Estimated by a model fitted to DFT

Within estimated DFT-HSE06, a barium-on-gallium substitution paired with an yttrium-on-gallium substitution (BaGa–YGa) in gallium monoarsenide (remark: shallow levels aren't counted) is found to have a (0/+) level's depth below the conduction band minimum of 1.09 eV.
Lu on Hf's site next to interstitial C in monoclinic HfO2 [P21/c] was studied in ML-estimated DFT-HSE06 (remark: shallow levels aren't counted), where its (3-/2-) level's depth below the conduction band minimum equals 1.78 eV.